Predictions of a model fitted to DFT for real and hypothetical materials:

ML-r2SCAN+rVV10 run on bütschliite K2Ca(CO3)2 finished: static dielectric constant = 7
ML-HSE06 run on IrTiO4 (space group P2_12_12) finished: static dielectric constant = 47
ML-r2SCAN and r2SCAN+rVV10 run on Sr4OBr6 (space group P6_3mc) finished: static dielectric constant = 8
ML-HSE06 run on SiB2P4O11 (space group C2) finished: static dielectric constant = 4.3